Q: What does ML-r2SCAN+rVV10 give for amorphous SiZrO<sub>x</sub>N<sub>y</sub> (Si:Zr = 79:21, O:N = 81:19) (remark: a learned potential made the glass)?
A: The formation energy is -2.7 eV/atom.

Q: What does ML-r2SCAN+rVV10 give for 1L antimonene in contact with NiSi<sub>2</sub>(110)?
A: The unrelaxed work of separation is 0.6 J/m².